Estimated by a model fitted to DFT

With ML-estimated HSE06, we obtain for Ti substituting for B next to interstitial B in h-BN (P63/mmc) a pair binding energy (Ti_B(-1) + B_i(-1) → Ti_B–B_i(-2)) of 2.32 eV.
Calculations on Sb on Hf's site next to Zr on Si's site in hafnon (HfSiO4) with ML-predicted HSE06 yield a defect-pair binding energy for Sb_Hf(-1) + Zr_Si(0) → Sb_Hf–Zr_Si(-1) of 0.44 eV.
Calculations on the first-neighbour pair formed by one Nb atom in place of a host Ga atom and a single C interstitial in wurtzite GaN (P63mc) with ML-HSE06 yield a fixed-charge binding energy for Nb_Ga(+2) + C_i(+1) → Nb_Ga–C_i(+3) of -0.76 eV.
Calculations on Ca on Ga's site next to interstitial Fe in zinc-blende GaAs with ML-estimated HSE06 yield a complex binding energy with E_F at mid-gap of 0.5 eV.
Calculations on the nearest-neighbour pair of an interstitial Cr atom and Cl at an interstitial site in MgO (Fm-3m) with ML-estimated HSE06 yield a fixed-charge binding energy for Cl_i(-1) + Cr_i(+1) → Cl_i–Cr_i(0) of 1.03 eV.
Calculations on W at a site normally held by Al next to a single Mn atom replacing Al in corundum (Al2O3) with ML-HSE06 yield a complex binding energy for total charge +4 of -1.15 eV.
With ML-estimated HSE06, we obtain for Cl on O's site next to Sb on Zr's site in monoclinic ZrO2 a binding energy (positive if they attract) (between neutral defects) of 2.17 eV.
Calculations on K on Ga's site next to P on Ga's site in InGaZnO4 (P2/m) (an ordered alloy) with ML-predicted HSE06 yield a binding energy at E_F = mid-gap of 1.81 eV.
With ML-predicted HSE06, we obtain for a complex of carbon on the germanium site and substitutional zinc on the germanium sublattice in diamond-cubic Ge an association energy for C_Ge(0) + Zn_Ge(-2) → C_Ge–Zn_Ge(-2) of 0.4 eV.
With ML-HSE06, we obtain for a copper atom at an interstitial site beside bromine substituting for oxygen in monoclinic HfO2 a neutral-state association energy of 1.45 eV.
With ML-predicted HSE06, we obtain for a complex of Zn on the In sublattice and Al at a site normally held by In at nearest-neighbour separation in CuAu-I ordered InGaAs2 (P-4m2) (an ordered alloy) a charge-conserving binding energy for Al_In(0) + Zn_In(-1) → Al_In–Zn_In(-1) of -0.04 eV.
Calculations on the nearest-neighbour configuration of Ba occupying one Zn site and Hf on the Zn sublattice in zincite (ZnO) with surrogate HSE06 yield a binding energy for all-neutral constituents of 0.13 eV.
With surrogate HSE06, we obtain for phosphorus substituting for selenium paired with interstitial vanadium in 2H-WSe2 (P63/mmc, No. 194) an E_bind (neutral defects, energy cost of separating the pair) of 1.86 eV.
Calculations on a complex of substitutional Ge on the Ti sublattice and substitutional Nb on the Ti sublattice in anatase TiO2 with ML-estimated HSE06 yield an equilibrium binding energy at the host's own trapped hole's level of 0.02 eV.
Calculations on Si on the Hf sublattice directly beside the As-on-Hf substitution in HfZrO4 (Pc) (an ordered alloy) with estimated HSE06 yield a pair binding energy (As_Hf(+1) + Si_Hf(+1) → As_Hf–Si_Hf(+2)) of 0.52 eV.
Calculations on the 1NN complex of La at a site normally held by In with Te at a site normally held by P in zinc-blende InP (F-43m) with surrogate HSE06 yield a binding energy with pair and constituents neutral of -0.01 eV.